Surrogate-model predictions

{"compound": "4H-carborundum", "system": "defect pair of the Si self-interstitial and a vanadium atom occupying a Si lattice site", "method": "ML-HSE06 hybrid DFT", "E_bind for (vanadium_Si–Si_i) (q = 0) from vanadium_Si (q = -1) + Si_i (q = +1) (energy released on pairing) [eV]": 2.31}